Estimated by a model fitted to DFT

wurtzite BeO, F_i defect in the first coordination shell of the Si-on-Be substitution by ML-predicted HSE06 -> energy released by the reaction Si_Be(-2) + F_i(-3) → Si_Be–F_i(-5) 0.57 eV
C in Fd-3m, Pd_C-Si_C complex by estimated HSE06 -> binding energy (positive if they attract) (between neutral defects) -0.29 eV